| Crystal | Space group | Functional | Reflectivity (650 nm) [%] |
|---|---|---|---|
| tetragonal Y2ZrAgC | P4/mmm | ML-DFT (r2SCAN) | 42.8 |
| rhombohedral La2MgAu3Sn4 | R-3m | ML-DFT (r2SCAN) | 55.4 |